Ca$_2$Al$_6$Sn (space group C2/m) by ML-r2SCAN meta-GGA → mass density 3.10 g/cm3